Formula & Functional & Interfacial dipole shift [eV] \\
\hline
AgAlS$_{2}$ (101) on a LiBr (100) substrate & ML-r2SCAN+rVV10 & 1.14 \\
Ti$_{2}$AlC (0001) on a LiBr (100) substrate & ML-r2SCAN+rVV10 & 2.53 \\
LaLuO$_{3}$ (100) on a hexagonal GaN (10$\bar{1}$0) substrate & ML-r2SCAN+rVV10 & -1.34 \\
RbHoSe$_{2}$ (0001) on a BaAgSb (11$\bar{2}$0) substrate & ML-r2SCAN+rVV10 & -1.58 \\
MgAl$_{2}$O$_{4}$ (111) on a monoclinic HfZrO$_{4}$ (10$\bar{2}$) [ferroelectric hafnia (210)] substrate & ML-r2SCAN+rVV10 & -1.95 \\
Fm-3m CeO2(111) on P-3m1 CaMg2N2(0001) & ML-r2SCAN+rVV10 & 1.15 \\
P2/c ZnWO4(110) on P63/mmc WS2(0001) & ML-r2SCAN+rVV10 & 0.31 \\
NaCl (110) on a RbNdSe$_{2}$ (0001) substrate & ML-r2SCAN+rVV10 & 1.01 \\
I4/mcm Ni2B(110) on I4mm BaSrTi2O6(110) [perovskite (100)] & ML-r2SCAN+rVV10 & 0.35 \\
TiO$_{2}$ (101) (I4$_{1}$/amd) on an InSe (0001) (P$\bar{6}$m2) substrate & ML-r2SCAN+rVV10 & 0.13 \\
K (110) on a La$_{2}$GeI$_{2}$ (0001) substrate & ML-r2SCAN+rVV10 & -1.77 \\
YPt$_{2}$ (110) on a LaSb$_{5}$O$_{12}$ (10$\bar{1}$1) substrate & ML-r2SCAN+rVV10 & -0.51 \\
Si$_{2}$N$_{2}$O (110) on a cubic GeTe (111) substrate & ML-r2SCAN+rVV10 & 0.83 \\
F-43m GaP(110) on Pa-3 MgSe2(100) & ML-r2SCAN+rVV10 & 0.08 \\
Ta$_{2}$AlC (0001) on a cubic Ti (111) substrate & ML-r2SCAN+rVV10 & 0.75 \\
LaSb (100) on a MgAl$_{2}$Se$_{4}$ (0001) substrate, coincidence cell 2 & ML-r2SCAN+rVV10 & 0.15 \\
ZrSi$_{2}$ (010) on a TiPtSn (100) substrate, coincidence cell 2 & ML-r2SCAN+rVV10 & 0.00 \\
Al (111) on a ZrSiO$_{4}$ (100) substrate & ML-r2SCAN+rVV10 & 0.27 \\
Er (0001) on a Cu$_{3}$NbSe$_{4}$ (100) substrate & ML-r2SCAN+rVV10 & -0.72 \\
Ni$_{3}$P (110) on a KLaO$_{2}$ (0001) substrate, coincidence cell 4 & ML-r2SCAN+rVV10 & 2.94 \\
Pm-3m FeCo(110) on Ia-3 La2O3(110) & ML-r2SCAN+rVV10 & 3.24 \\
BaF$_{2}$ (110) on an Ag$_{2}$BaSnS$_{4}$ (100) substrate & ML-r2SCAN+rVV10 & -1.20 \\
Rb$_{3}$AuO (110) on a BeS (110) substrate & ML-r2SCAN+rVV10 & -2.10 \\
trigonal GeO$_{2}$ (10$\bar{1}$0) on a Ba$_{2}$TiO$_{4}$ (010) substrate & ML-r2SCAN+rVV10 & 2.98 \\
F-43m ZnTe(110) on R-3 Ba2BiSbO6(10-14) & ML-r2SCAN+rVV10 & 0.91 \\
CaIr$_{2}$P$_{2}$ (0001) on an InVO$_{4}$ (010) substrate & ML-r2SCAN+rVV10 & -2.25 \\
IrF$_{3}$ (01$\bar{1}$2) on a LiF (100) substrate & ML-r2SCAN+rVV10 & 1.92 \\
Fm-3m Pt(100) on R-3c NdAlO3(01-12) & ML-r2SCAN+rVV10 & 2.41 \\
Ga$_{2}$Te$_{5}$ (100) on a LuTaO$_{4}$ (010) substrate & ML-r2SCAN+rVV10 & -0.21 \\
P-3m1 MgI2(0001) on I222 Ag2BaSnSe4(010) & ML-r2SCAN+rVV10 & -0.22 \\
Cmcm CaAg(111) on I222 Ag2BaSnSe4(001) & ML-r2SCAN+rVV10 & -1.31 \\
Pm-3m FeCo(110) on Pm-3m BaSnO3(100) & ML-r2SCAN+rVV10 & 1.08 \\